All values below are estimates from a machine-learned model of what the named method would give, not calculations or measurements. Some random noise has been added.

For a system consisting of the Fe_i–Au_i center in Ge, the ML-estimated hybrid DFT (HSE06) binding energy (positive if they attract) (between neutral defects) is 0.7 eV.
In ML-estimated DFT (r2SCAN), the best-site segregation energy (interface minus semiconductor interior) associated with Sb on a host lattice site where BaSi meets Ge(111) (remark: an idealized interface) is -1.75 eV.
Going by ML-estimated r2SCAN+rVV10, the work of adhesion (energy per area to part the interface into relaxed surfaces, leaving the impurity where the energy is lower) for a layer of Zn(0001) on a substrate of ζ-Fe2N-structured W$_2$C(101) with a sheet density of 5.9e14 B atoms per cm² sandwiched between them (remark: this method has passed no lab check, and failed one on pairs that react) should be about 1.56 J/m².
The ML-estimated r2SCAN+rVV10 result for the relaxed separation energy per unit area of an interface holding C at a coverage of 0.94 ML between Ta(110) and rhombohedral trifluoride-structured AlF$_3$(10$\bar{1}$0) (remark: this method failed a lab check: a work of adhesion's change between two substrates) is 1.32 J/m².
In the ML-estimated r2SCAN+rVV10 description of a film of Tl(0001) on molybdenum disilicide-structured MoSi$_2$(101) with 12.7 atoms of Mg per square nanometre at the interface (remark: this method has passed no lab check, and failed one on pairs that react), the relaxed adhesion energy (work per area to split the interface, minimized over which surface keeps the impurity) is 1.4 J/m².
[ML-estimated hybrid DFT (HSE06)] The binding energy of the complex (energy cost of separating the pair) for neutral pair from neutral constituents for a defect pair of a Si substitutional on N and a Ta substitutional on Ga in gallium nitride is 1.97 eV.
Result for Sb substituting for Si at the Si(100) face beneath a layer of Pt (remark: an idealized interface), ML-estimated DFT (r2SCAN) level, segregation energy (energy change on moving the dopant from inside the semiconductor to its most stable interface site): -1.0 eV.
For a close nitrogen Frenkel pair in gallium nitride (GaN), the ML-estimated hybrid DFT (HSE06) association energy (neutral pair from neutral constituents, positive if bound) is 6.5 eV.
If you need the separation energy per unit area (after relaxation, impurity kept on the side that minimizes the energy) for the interface between Cr(110) and matlockite-structured LaOBr(001) containing 11.6 atoms of Cr per square nanometre (remark: not checked against measurements), ML-estimated DFT (r2SCAN) gives about 0.4 J/m².
The entry for a film of Mg(0001) on V-terminated A15-structured V$_3$Si(001) with S at 1/3 monolayer coverage at the interface (remark: this method has passed no lab check, and failed one on pairs that react) records the ML-estimated r2SCAN+rVV10 work of separation after relaxation as 1.3 J/m².
